Estimated by a model fitted to DFT

Calculations on CuAu$_{3}$ (111) covered by Mo$_{2}$N (101) with ML-r2SCAN+rVV10 yield an interface separation energy of 4.06 J m⁻².
With ML-r2SCAN+rVV10, we obtain for Im-3m W(110) on Pm-3m VRh3(111) an interface separation energy of 5.58 J m⁻².
With ML-r2SCAN+rVV10, we obtain for fcc Co (100) covered by HfSiS (001) an interface separation energy of 2.23 J m⁻².
Calculations on Pm-3m HoRh(111) on Fm-3m AcH2(111) with ML-r2SCAN+rVV10 yield an interface separation energy of 2.12 J m⁻².
With ML-r2SCAN+rVV10, we obtain for K$_{2}$Te (111) covered by Cu (100) (remark: this method failed a lab check: work of separation) an interface separation energy of 0.59 J m⁻².
Calculations on PrN (100) covered by Sm (0001) with ML-r2SCAN+rVV10 (remark: this method failed a lab check: work of separation) yield an interface separation energy of 1.8 J m⁻².
Calculations on F-43m NiMnSb(110) on R-3m B6P(10-11) with ML-r2SCAN+rVV10 (remark: this method failed a lab check: work of separation) yield an interface separation energy of 2.81 J m⁻².
Calculations on ZrPtGe (001) covered by Mg (10$\bar{1}$0) with ML-r2SCAN+rVV10 yield an interface separation energy of 2.76 J m⁻².
Calculations on Pmmn Cu3Al(100) on P6/mmm ThIr5(11-21) with ML-r2SCAN+rVV10 yield an interface separation energy of 4.08 J m⁻².
Calculations on PdHg (101) covered by Y$_{2}$BiO$_{2}$ (101) with ML-r2SCAN+rVV10 yield an interface separation energy of 1.1 J m⁻².
With ML-r2SCAN+rVV10, we obtain for FeAl$_{6}$ (001) covered by Ta$_{2}$GaC (0001) an interface separation energy of 4.15 J m⁻².
With ML-r2SCAN+rVV10, we obtain for rhombohedral LaAlO$_{3}$ (11$\bar{2}$0) covered by Nb$_{3}$Ge (100) (remark: this method failed a lab check: work of separation) an interface separation energy of 1.89 J m⁻².